Estimates for ideal, clean interfaces

Q: What does surrogate r2SCAN+rVV10 give for AlB2-type YbSi2(10-11) on top of tetragonal CuInS2(110) (remark: this method failed a lab check: work of separation)?
A: The ideal work of separation is 1.35 J m-2.

Task: estimate the surrogate r2SCAN+rVV10 result for tetragonal Pt2Si(112) on top of cubic Na2Se(111) (remark: this method failed a lab check: work of separation).
Answer: ideal work of separation 0.68 J m-2

Q: What does surrogate r2SCAN+rVV10 give for cubic YPo(100) on top of trigonal Tm2O2S(01-11) (remark: this method failed a lab check: work of separation)?
A: The ideal work of separation is 1.34 J m-2.

Task: estimate the surrogate r2SCAN+rVV10 result for hexagonal Ta4AlC3(0001) on top of cubic HfW2(100).
Answer: ideal work of separation 4.88 J m-2

Task: estimate the surrogate r2SCAN+rVV10 result for orthorhombic Pd7Se4(010) on top of face-centered cubic Pb(100).
Answer: ideal work of separation 1.75 J m-2

Task: estimate the surrogate r2SCAN+rVV10 result for tetragonal FePt(101) on top of tetragonal Zr2Si(001).
Answer: ideal work of separation 4.04 J m-2

Task: estimate the surrogate r2SCAN+rVV10 result for hexagonal Re(0001) on top of orthorhombic Si2CN4(100) (remark: this method failed a lab check: work of separation).
Answer: ideal work of separation 2.17 J m-2

Q: What does surrogate r2SCAN+rVV10 give for the ZrSi2(001) (C49 structure)–Ir(001) interface (remark: this method has passed no lab check, and failed one on pairs that react)?
A: The ideal work of separation is 4.87 J m-2.

Q: What does surrogate r2SCAN+rVV10 give for rhombohedral Ba3Nb2O8(0001) on top of orthorhombic LaInO3(110)?
A: The ideal work of separation is 1.26 J m-2.

Task: estimate the surrogate r2SCAN+rVV10 result for A15 W(111) on top of face-centered cubic Rh(111).
Answer: ideal work of separation 5.77 J m-2

Q: What does surrogate r2SCAN+rVV10 give for orthorhombic CaTi2O4(001) on top of body-centered cubic W(110)?
A: The ideal work of separation is 2.29 J m-2.

Q: What does surrogate r2SCAN+rVV10 give for orthorhombic V3B4(001) on top of orthorhombic BaAg2(011)?
A: The ideal work of separation is 1.97 J m-2.

Q: What does surrogate r2SCAN+rVV10 give for the YB-terminated YB2(11−21) (aluminium diboride structure)–Os(0001) interface (remark: this method has passed no lab check, and failed one on pairs that react)?
A: The ideal work of separation is 4.66 J m-2.

Q: What does surrogate r2SCAN+rVV10 give for orthorhombic Fe3Al2Si4(001) on top of tetragonal Ta4N5(100)?
A: The ideal work of separation is 2.77 J m-2.

Task: estimate the surrogate r2SCAN+rVV10 result for Cmcm ZrSi2(021) on Cmcm NbB(111).
Answer: ideal work of separation 3.54 J m-2

Task: estimate the surrogate r2SCAN+rVV10 result for R-3 Ba2BiSbO6(01-12) on Pm-3m KMnF3(100).
Answer: ideal work of separation 1.44 J m-2

Task: estimate the surrogate r2SCAN+rVV10 result for I4/mmm In(001) on Fm-3m Rb2Se(111) (remark: this method failed a lab check: work of separation).
Answer: ideal work of separation 0.49 J m-2

Task: estimate the surrogate r2SCAN+rVV10 result for hexagonal Zr(10-10) on top of t-HfO2(101) (remark: this method failed a lab check: work of separation).
Answer: ideal work of separation 1.99 J m-2

Q: What does surrogate r2SCAN+rVV10 give for P63/mcm Ti5Si3(10-11) on C2/m Lu2Si2O7(010) (remark: this method failed a lab check: work of separation)?
A: The ideal work of separation is 2.44 J m-2.

Q: What does surrogate r2SCAN+rVV10 give for cubic Nb3Ge(111) on top of face-centered cubic Pt(111)?
A: The ideal work of separation is 4.93 J m-2.

Q: What does surrogate r2SCAN+rVV10 give for tetragonal Cu2CdSiTe4(001) on top of cubic CuI(110)?
A: The ideal work of separation is 0.22 J m-2.

Q: What does surrogate r2SCAN+rVV10 give for P-3m1 TiTe2(0001) on P63/m Si3N4(0001) (remark: this method failed a lab check: work of separation)?
A: The ideal work of separation is 0.49 J m-2.

Task: estimate the surrogate r2SCAN+rVV10 result for cubic ScAl3(111) on top of trigonal MgAl2C2(0001) (remark: this method failed a lab check: work of separation).
Answer: ideal work of separation 1.67 J m-2

Q: What does surrogate r2SCAN+rVV10 give for Pm-3n Nb3Sn(110) on F-43m ScNiSb(110) (remark: this method failed a lab check: work of separation)?
A: The ideal work of separation is 3.05 J m-2.

Task: estimate the surrogate r2SCAN+rVV10 result for I41/amd CaCrO4(101) on Pm-3m Ca3BiN(110).
Answer: ideal work of separation 1.57 J m-2

Q: What does surrogate r2SCAN+rVV10 give for hexagonal PtSn(10-10) on top of cubic ZrRh3(100)?
A: The ideal work of separation is 3 J m-2.

Task: estimate the surrogate r2SCAN+rVV10 result for trigonal Ti6O(10-10) on top of cubic LuPd(110).
Answer: ideal work of separation 2.85 J m-2

Q: What does surrogate r2SCAN+rVV10 give for B2 NdZn(100) on top of cubic ZrB12(100)?
A: The ideal work of separation is 3.92 J m-2.

Task: estimate the surrogate r2SCAN+rVV10 result for FeB-type TiB(001) on top of orthorhombic RuSb2(010) (remark: this method failed a lab check: work of separation).
Answer: ideal work of separation 2.55 J m-2

Task: estimate the surrogate r2SCAN+rVV10 result for hexagonal ZnO(10-10) on top of cubic RbHgF3(110).
Answer: ideal work of separation 1.14 J m-2

Task: estimate the surrogate r2SCAN+rVV10 result for tetragonal Pb2ZrTiO6(110) [perovskite (100)] on top of tetragonal BaCu2O2(001).
Answer: ideal work of separation 2.4 J m-2

Q: What does surrogate r2SCAN+rVV10 give for Fm-3m Cu(100) on I4/mmm Pa(101)?
A: The ideal work of separation is 3.46 J m-2.